| Crystal | Symmetry | Case | Method | Result |
|---|---|---|---|---|
| MgWAg<sub>2</sub> | No. 10 | (001) slab | an ML model of the study of adsorption in HSE06+D4 (starting from r2SCAN's structures) | adsorption energy of CO by HSE06+D4 -0.4 eV |
| ZrTiZn<sub>17</sub> | No. 160 | - | ML-DFT (r2SCAN) | mean linear thermal expansion at 300 K 18 ppm/K |
| TlY(BO3)2 | R-3 | - | ML-r2SCAN+rVV10 | shear modulus 55 GPa |
| Ga<sub>2</sub>NbSn | No. 1 | - | ML-DFT (r2SCAN) | shear modulus 59 GPa |